Estimates from a network trained on simulations for materials that may not exist (not calculations)

Compound; Space group; Functional; Resistivity times mean free path [×10⁻¹⁶ Ω m²]
Ni3FeP4N16; Pm, no. 6; ML-r2SCAN+U; 169